Estimated by a model fitted to DFT

We ran ML-r²SCAN+rVV10 on the Ta(111)/Gd2BiO2(103) interface and found that its work of separation is 2.8 J/m².
When the Ag3Sn(001)/IrO2(100) interface is calculated with ML-r²SCAN+rVV10, the work of separation is 1.65 J/m².
We ran ML-r²SCAN+rVV10 on I4/mcm Zr2Si(001) on Ibam Ba2ZnAs2(010) (remark: this method failed a lab check: work of separation) and found that its work of separation is 1.67 J/m².
When the TlBr(110)/InGaP2(112) [zincblende (110)] interface is calculated with ML-r²SCAN+rVV10, the work of separation is 0.65 J/m².
When the fcc Co(110)/Ag3Sn(100) interface is calculated with ML-r²SCAN+rVV10, the work of separation is 2.75 J/m².
We ran ML-r²SCAN+rVV10 on the Ti3SiC2(0001)/Pt(110) interface and found that its work of separation is 5.91 J/m².
We ran ML-r²SCAN+rVV10 on the NiSi2(111)/Nb3Au(111) interface and found that its work of separation is 3.91 J/m².
We ran ML-r²SCAN+rVV10 on Pm-3m HfRu(110) on I4/mmm Sr2TiO4(001) (remark: this method failed a lab check: work of separation) and found that its work of separation is 1.22 J/m².
When the BaSrTi2O6(110) [perovskite (100)]/Cu2ZnSnS4(001) interface is calculated with ML-r²SCAN+rVV10, the work of separation is 1.15 J/m².
We ran ML-r²SCAN+rVV10 on the PtGe(001)/GdTaO4(001) interface (remark: this method failed a lab check: work of separation) and found that its work of separation is 0.91 J/m².
When Im-3m Ta(110) on P3221 SiO2(01-11) is calculated with ML-r²SCAN+rVV10 (remark: this method failed a lab check: work of separation), the work of separation is 2.69 J/m².
We ran ML-r²SCAN+rVV10 on the CdZnTe2(100) [zincblende (110)]/Cu2CdSiTe4(001) interface and found that its work of separation is 0.33 J/m².